Task: estimate the ML-r²SCAN result for Ni$_{8}$Ir$_{2}$Ge (P6$_{3}$/mmc, hexagonal).
Answer: estimated band-gap energy 0.00 eV

Task: estimate the ML-r²SCAN result for GaHfSbO6 (P42nm).
Answer: estimated band-gap energy 3.13 eV